crystal, theory, remark, ΔEv (film relative to the substrate) [eV]
SrCN2(01-12) (R-3m)/Cu2CdGeS4(110) (Pmn21) interface, ML-r²SCAN+rVV10 with HSE06 band edges, -, -0.76
SrCN2(11-20) (R-3m)/Ge(100) (Fd-3m) interface, ML-r²SCAN+rVV10 with HSE06 band edges, -, -2.77
P42/nmc ZrO2(100) on C2221 Y3TaO7(010), ML-r²SCAN+rVV10 with HSE06 band edges, -, -1.01
PrBr3(10-11) (P63/m)/Ba3P4(010) (Fdd2) interface, ML-r²SCAN+rVV10 with HSE06 band edges, 4f levels left out, -2.98
YTaO4(001) (P2/c)/SrO2(001) (I4/mmm) interface, ML-r²SCAN+rVV10 with HSE06 band edges, -, -1.43
MoS2(0001) (R3m)/Zn2PN3(100) (Cmc21) interface, ML-r²SCAN+rVV10 with HSE06 band edges, -, 0.11
Mg3Nb6O11(01-12) (P-3m1)/SrTiO3(100) (Pm-3m) interface, ML-r²SCAN+rVV10 with HSE06 band edges, -, 2.76
Ba2HfS4(110) (I4/mmm)/BaAl2O4(0001) (P6322) interface, ML-r²SCAN+rVV10 with HSE06 band edges, -, 2.07
WO3(001) (P4/nmm)/TaON(100) (P21/c) interface, ML-r²SCAN+rVV10 with HSE06 band edges, -, -1.34
Ga4GeO8(20-1) (C2/m)/BiVO4(110) (C2/c) interface, ML-r²SCAN+rVV10 with HSE06 band edges, -, -2.39
XeF4(11-1) (P21/c)/MnO2(100) (P42/mnm) interface, ML-r²SCAN+rVV10 with HSE06 band edges, -, -0.93
P3121 GaPO4(0001) on Fm-3m NaH(100), ML-r²SCAN+rVV10 with HSE06 band edges, -, -2.34
"Fm-3m BaTe(100) on Fd-3m Ge(111), fit 2", ML-r²SCAN+rVV10 with HSE06 band edges, -, -1.48
Pnma Li3PO4(100) on Fm-3m SrSe(100), ML-r²SCAN+rVV10 with HSE06 band edges, -, -3.05
Sc2Se3(001) (Fddd)/CuGaS2(110) (I-42d) interface, ML-r²SCAN+rVV10 with HSE06 band edges, -, 0.04
"Fdd2 Au2O3(110) on F-43m GaAs(110), fit 2", ML-r²SCAN+rVV10 with HSE06 band edges, -, -0.96